Estimated by a model fitted to DFT

GaAs, interstitially diffusing Re carrying total charge +1, zinc-blende / ML-HSE06 / migration enthalpy 1.31 eV
HfO2 (space group Pca21), interstitial Ag atom in charge state +2, polar orthorhombic / estimated r2SCAN / energy barrier for diffusion (excluding formation) 1.66 eV
LiTaO3, Ge_int [+4], rhombohedral / ML-HSE06 / migration barrier 2.54 eV
YOF (space group R-3m), interstitial Ta diffusion, rhombohedral, charge 0 / ML-predicted HSE06 / energy barrier for diffusion (excluding formation) 1.65 eV
Al2O3 (space group R-3c), interstitial Zn atoms in charge state 0, corundum / ML-predicted HSE06 / hopping barrier for long-range diffusion 1.44 eV
TiO2, F interstitial in the -1 charge state, rutile / estimated r2SCAN / migration barrier 0.71 eV
HfSiO4 (space group I41/amd), +5 state of Sb in interstitial configuration, zircon-type / surrogate r2SCAN / kinetic barrier to long-range diffusion 1.9 eV
3C-SiC, interstitial N [-1] / ML-estimated r2SCAN / energy barrier for diffusion (excluding formation) 2.34 eV
In2O3, Sb(i) with charge +1, bixbyite / ML-estimated r2SCAN / migration barrier 1.18 eV
YF3, +2 state of Zr in interstitial configuration, orthorhombic / ML-r2SCAN / migration barrier 1.63 eV
SiO2 (space group P3221), Hf on interstitial sites, q = 0, α-quartz / ML-r2SCAN / migration barrier 1.28 eV
zinc-blende ZnS, mobile interstitial Sn carrying total charge 0 / ML-predicted r2SCAN / long-range migration barrier 0.77 eV